Compound  Symmetry  Method  Bare plasma frequency ω_pl [eV]
Zr₅Al₂Ge₇  C2/m, #12  ML-DFT-r2SCAN  2.96
TaRuZn  C2/m, #12  ML-DFT-r2SCAN  3.64
ScVSi  P4/nmm, #129  ML-DFT-r2SCAN  3.23
In₂GaNi₁₈As₃  Cmmm, #65  ML-DFT-r2SCAN  2.50
FeRh4Ir  Cm  ML-DFT-r2SCAN  3.89
Ba₆ZnIn₂  P2, #3  ML-DFT-r2SCAN  1.17
ScB12  Fm-3m  ML-DFT-r2SCAN  5.31
AgAuZn₅  P4/mmm, #123  ML-DFT-r2SCAN  8.38
Sr₄Ta₂Rh₂Au₃  P3̄m1, #164  ML-DFT-r2SCAN  2.83
Y₅Sb  I4, #79  ML-DFT-r2SCAN  1.62
Ag₂HgMgTe₄  I4̄, #82  ML-r2SCAN+rVV10  2.70
NbRh2Al3  P4/mmm  ML-DFT-r2SCAN  4.15
Ni2BiTe  Cmcm  ML-r2SCAN+rVV10  4.39
NbCuZnGa  Pmmm, #47  ML-DFT-r2SCAN  4.64
Ba2InGa2As4  C2/m  ML-r2SCAN+rVV10  2.60
Nd2Mn2Fe6Co5Ge  P-3m1  ML-DFT-r2SCAN  2.91
ScTeZn₂  P4/mmm, #123  ML-DFT-r2SCAN  5.14
Au₆MnSn  I4/mmm, #139  ML-DFT-r2SCAN  6.17
Co₈Rh₂Sb  C2/m, #12  ML-DFT-r2SCAN  4.22
InGa3Pd4  Cmcm  ML-DFT-r2SCAN  5.78
La₂Co₃Ru  P6₃/mmc, #194  ML-DFT-r2SCAN  2.56
FePdIr₆  P4/mmm, #123  ML-DFT-r2SCAN  4.90
Re₆NbBi₂  P6̄2m, #189  ML-DFT-r2SCAN  3.18
HfTa₃Ni₂  P6/mmm, #191  ML-DFT-r2SCAN  3.71